Estimates, from a fitted model

For each compound: ML-estimated formation enthalpy [eV atom⁻¹]; ML-estimated thermal conductivity [W m⁻¹ K⁻¹]
CdNa₂Br₄ is -1.53, 0.78
Pd₃In is -0.48, 56
TiGd is -0.05, 11.5
PdCl4 is -0.41, 3.26
ZnLi₂F₄ is -2.98, 2.85
Nd₄Si₃O₁₂ is -3.62, 1.88
CoK₂SO₅ is -1.86, 1.98
HfAg is -0.13, 42.7